ML estimates for real and hypothetical materials (not simulated directly)

C10H10Cl2Cr2N2O6 (P21/c), (010) surface, from the bulk band edges
functional: ML-r2SCAN meta-GGA
ionisation energy: 6.5 eV

Bi₄Fe₂O₁₁ (001) (P1̄), from the bulk band edges
functional: ML-r2SCAN meta-GGA
ionisation energy: 5.6 eV

LaSmGaAlO6 (Pc), (102) surface, from the bulk band edges
functional: ML-HSE06 hybrid DFT
remark: 4f levels left out
ionisation energy: 7.4 eV

AgCa(SO₄)₂ (011̄) (P1̄), from the bulk band edges
functional: ML-HSE06 hybrid DFT
ionisation energy: 8.7 eV

Sr₂BaGeTe₄ (112̄) (P1̄), from the bulk band edges
functional: ML-r²SCAN+rVV10
ionisation energy: 4.6 eV

Li₂SbF₅ (101̄) (Cm), from the bulk band edges
functional: ML-HSE06 hybrid DFT
ionisation energy: 8.1 eV

Sn2Se3 (Pnma), (101) surface, from the bulk band edges
functional: ML-r²SCAN+rVV10
ionisation energy: 4.8 eV

K2LiSb3O9 (P-3), (2-1-11) surface, from the bulk band edges
functional: ML-r2SCAN meta-GGA
ionisation energy: 7.1 eV

Li₄HfTe₄ (001) (I4̄2m), from the bulk band edges
functional: ML-HSE06 hybrid DFT
ionisation energy: 6.3 eV

Ba₂Cd(AlO₃)₂ (001) (C2/m), from the bulk band edges
functional: ML-r2SCAN meta-GGA
ionisation energy: 4.3 eV

C₉H₁₃N₃OSSn (111̄) (P2₁), from the bulk band edges
functional: ML-HSE06 hybrid DFT
ionisation energy: 5.9 eV

CaP₂N₄ (112̄3) (R3̄), from the bulk band edges
functional: ML-r2SCAN meta-GGA
ionisation energy: 5.8 eV